Machine-learning estimates, not calculations

{"compound": "diamond cubic Si", "space_group": "Fd-3m", "system": "Bi on Si's site next to interstitial Fe", "method": "ML-estimated HSE06 hybrid DFT", "binding energy of the complex (Bi_{Si}• + Fe_{i}× -> (Bi_{Si}–Fe_{i})•, positive means attraction) [eV]": 0.03}
{"compound": "alpha-Al2O3", "space_group": "R-3c", "system": "C on Al's site next to Na on Al's site", "method": "ML-predicted HSE06 hybrid DFT", "binding energy of the complex (C_{Al}• + Na_{Al}′′ -> (C_{Al}–Na_{Al})′, positive means attraction) [eV]": 1.74}
{"compound": "o-HfO2", "space_group": "Pca2_1", "system": "magnesium–tungsten complex (Mg_{Hf}–W_{Hf})", "method": "surrogate HSE06 hybrid DFT", "remark": "shallow levels aren't counted", "(5−/6−) transition level above the valence band [eV]": 5.69}
{"compound": "4H-CSi", "system": "indium–phosphorus complex (In_{Si}–P_{Si})", "method": "surrogate HSE06 hybrid DFT", "binding energy of the complex (In_{Si}× + P_{Si}• -> (In_{Si}–P_{Si})•, positive means attraction) [eV]": 0.16}
{"compound": "monoclinic O2Zr", "system": "phosphorus–tin complex (P_{Zr}–Sn_{Zr})", "method": "ML-HSE06 hybrid DFT", "remark": "shallow levels aren't counted", "(1−/3−) transition level above the valence band [eV]": 4.41}
{"compound": "BN", "space_group": "F-43m", "system": "diffusion of interstitial germanium, zinc-blende, neutral charge state", "method": "ML-r2SCAN meta-GGA", "migration barrier [eV]": 2.1}
{"compound": "GeO2", "space_group": "P4_2/mnm", "system": "vacancy-assisted diffusion of substitutional strontium on germanium sites, rutile, 6- charge state", "method": "ML-estimated r2SCAN meta-GGA", "migration barrier [eV]": 2.73}
{"compound": "wurtzite OZn", "system": "barium–carbon complex (Ba_{Zn}–C_{i})", "method": "estimated HSE06 hybrid DFT", "binding energy of the complex (Ba_{Zn}× + C_{i}× -> (Ba_{Zn}–C_{i})×, positive means attraction) [eV]": 0.19}
{"compound": "β-N4Si3", "system": "chromium–manganese complex (Cr_{i}–Mn_{i})", "method": "ML-HSE06 hybrid DFT", "remark": "shallow levels aren't counted", "(4+/3+) transition level above the valence band [eV]": 0.39}
{"compound": "HfSiO4", "space_group": "I41/amd", "system": "Ge on Hf's site next to Sr on Hf's site", "method": "estimated HSE06 hybrid DFT", "binding energy of the complex (EF at midgap, positive means attraction) [eV]": 0.4}
{"compound": "AsB", "space_group": "F-43m", "system": "vacancy-assisted diffusion of substitutional tantalum on boron sites, zinc-blende, 1- charge state", "method": "surrogate HSE06 hybrid DFT", "migration barrier [eV]": 3.98}
{"compound": "zircon (O4SiZr)", "system": "magnesium–sodium complex (Mg_{Zr}–Na_{Zr})", "method": "ML-HSE06 hybrid DFT", "remark": "shallow levels aren't counted", "(1+/0) donor level above the valence band [eV]": 0.4}
{"compound": "low quartz (O2Si)", "system": "aluminum–selenium complex (Al_{Si}–Se_{O})", "method": "surrogate HSE06 hybrid DFT", "remark": "shallow levels aren't counted", "(2+/1+) double donor level above the valence band [eV]": 0.96}
{"compound": "wurtzite GaN", "space_group": "P63mc", "system": "Cd on Ga's site next to Ti on Ga's site", "method": "estimated HSE06 hybrid DFT", "binding energy of the complex (Cd_{Ga}′ + Ti_{Ga}• -> (Cd_{Ga}–Ti_{Ga})×, positive means attraction) [eV]": 0.66}
{"compound": "beta-Ga2O3", "system": "chlorine–fluorine complex (Cl_{O}–F_{i})", "method": "ML-estimated HSE06 hybrid DFT", "remark": "shallow levels aren't counted", "(1+/0) donor level above the valence band [eV]": 0.78}
{"compound": "c-In2O3", "system": "carbon–tellurium complex (C_{O}–Te_{O})", "method": "ML-predicted HSE06 hybrid DFT", "remark": "shallow levels aren't counted", "(6+/4+) transition level above the valence band [eV]": 1.31}